compound, space group, case, theory, remark, (1+/0) defect level above the top of the valence band [eV]
MgBi2O4, P21/m, La on Mg's site, ML-r2SCAN with HSE06 band edges, further charges may be stable, 2.81
monoclinic Cu2ZnGeSeS3, Cm, Cu-site Co, ML-r2SCAN with HSE06 band edges, further charges may be stable, 0.90
orthorhombic CaSc2O4 (calcium scandate), Pnma, Ca-site La, ML-r2SCAN with HSE06 band edges, further charges may be stable, 4.91
cubic Ca3SnO, Pm-3m, Sn-site N, ML-DFT-HSE06, further charges may be stable, 0.22
NdTbGaAlO6, P-1, O vacancy, ML-r2SCAN with HSE06 band edges, further charges may be stable; 4f levels left out, 3.60
Mg2ZnSe2Te, Cmc21, Te on Se's site, ML-r2SCAN with HSE06 band edges, further charges may be stable, 0.11
monoclinic La4Al2O9, P21/c, vacancy on the O sublattice, ML-r2SCAN with HSE06 band edges, further charges may be stable, 4.80
Zn2In2NbN5, C2, interstitial Nb, ML-r2SCAN with HSE06 band edges, further charges may be stable, 2.11